Estimated by a model fitted to DFT

Y(0001) on PtSi(011) (MnP structure) by estimated r2SCAN+rVV10 (remark: this method has passed no lab check, and failed one on pairs that react) → ideal work of separation (W_sep) 3.49 J m⁻²
P63/mmc Cd(10-10) on R-3m SrSn2As2(0001) by estimated r2SCAN+rVV10 → separation work 0.57 J m⁻²
hexagonal Nb3S4(10-10) grown on rhombohedral TlErS2(0001) by estimated r2SCAN+rVV10 (remark: this method failed a lab check: work of separation) → separation work 0.81 J m⁻²
cubic HfW2(100) grown on rhombohedral Y2C(0001) by estimated r2SCAN+rVV10 → separation work 2.81 J m⁻²
cubic PtSn2(111) grown on cubic ThTe(110) by estimated r2SCAN+rVV10 → separation work 1.55 J m⁻²
tetragonal SnO2(100) grown on tetragonal BiOCl(001) by estimated r2SCAN+rVV10 → separation work 0.23 J m⁻²
cubic Ca(110) grown on hexagonal Co(10-11) by estimated r2SCAN+rVV10 → separation work 2.65 J m⁻²
hexagonal PdTe(0001) grown on cubic YNi2(100) by estimated r2SCAN+rVV10 → separation work 3.64 J m⁻²
cubic Ca(110) grown on tetragonal Ti4O5(101) by estimated r2SCAN+rVV10 → separation work 1.96 J m⁻²
C2/m Ni3Sn4(100) on P2/c GdTaO4(001) by estimated r2SCAN+rVV10 (remark: this method failed a lab check: work of separation) → separation work 1.19 J m⁻²
TiSi2(001) (Fddd) grown on tetragonal AlInP2(100) [zincblende (110)] by estimated r2SCAN+rVV10 (remark: this method failed a lab check: work of separation) → separation work 1.55 J m⁻²
rhombohedral HgIn(01-12) grown on hexagonal VB2(10-12) by estimated r2SCAN+rVV10 → separation work 2.38 J m⁻²